Wherever a method is named below, the value is a machine-learned estimate of what it would give, not a calculation or measurement. Some random noise has been added.

The value we adopt for the ML-estimated HSE association energy for neutral defects (positive = bound) of Cr on W's site next to interstitial Ni in 2H-WSe2 (P63/mmc) is 1.2 eV.
For reference, the ML-estimated HSE binding energy (positive if they attract) (between neutral defects) for Ge on Si's site next to interstitial Ag in Si2N2O (Cmc21) is 0.8 eV.
In the ML-estimated HSE description of a defect pair of a silver interstitial defect and interstitial oxygen (Ag_{i}–O_{i}) in bixbyite In2O3, the E_bind (neutral defects, > 0 is attractive) is 1.2 eV.
In the case of a complex of C at the O position and Hf at the Zr position in monoclinic zirconium(IV) oxide, the Eb (neutral pair from neutral constituents, isolated defects minus complex) from ML-estimated HSE is -0.2 eV.
[ML-estimated HSE] The pairing energy (neutral defects, energy released on pairing) for a vacancy of Ga next to Cr on Ga's site in InGaZnO4 (P2/m, an ordered alloy) is 2.4 eV.
Method: ML-estimated HSE; property: binding energy (positive if they attract) (between neutral defects); structure: C$_{\mathrm{S}}$-Mo$_{\mathrm{i}}$ in zinc-blende ZnS (F$\bar{4}$3m, #216); value: 5.42 eV.
ML-estimated HSE predicts the pair binding energy for neutral defects (energy released on pairing) for a boron interstitial defect complexed with a nickel dopant on a molybdenum site in 2H-molybdenum(IV) sulfide (No. 194) to be 3.4 eV.
Next is Ta at a site normally held by W paired with one Cu atom adsorbed on the sheet at nearest-neighbour distance in monolayer WS<sub>2</sub>, where ML-estimated HSE puts the neutral-pair binding energy (positive when the pair is more stable than its separate neutral parts) at 2.3 eV.
The table lists the ML-estimated HSE association energy (positive if bound) for neutral defects for the (Ca_{Be}–Si_{O}) defect complex in wurtzite BeO (P6_3mc, no. 186) as 0.87 eV.
For Ba occupying one Te site with one Sc atom in place of a host Te atom as its nearest neighbour in monolayer MoTe<sub>2</sub>, ML-estimated HSE gives the neutral-pair binding energy (positive when the pair is more stable than its separate neutral parts) as about 0.2 eV.
The ML-estimated HSE number for the binding energy (positive if they attract) (between neutral defects) of the W–Bi complex (W_i–Bi_Zn) in cubic zinc telluride is 1.04 eV.
Using ML-estimated HSE, we find that the E_bind (positive if bound) for neutral pair from neutral constituents for the (Cl_O–F_i) defect complex in rutile titania (P4_2/mnm) is 2.4 eV.
Within ML-estimated HSE, the neutral-pair binding energy (positive when the pair is more stable than its separate neutral parts) for the nearest-neighbour configuration of Y on the W sublattice and a single vanadium adatom in monolayer WS<sub>2</sub> comes to about 2.4 eV.
For C on O's site next to interstitial Zn in rutile SnO2 (P42/mnm), the ML-estimated HSE binding energy (neutral pair from neutral constituents, isolated defects minus complex) is 2.2 eV.
Evaluating the binding energy (positive if they attract) (between neutral defects) for the Sr_{W}–P_{Se} center in 2H-WSe₂ (P6₃/mmc, hexagonal) with ML-estimated HSE gives 0.27 eV.
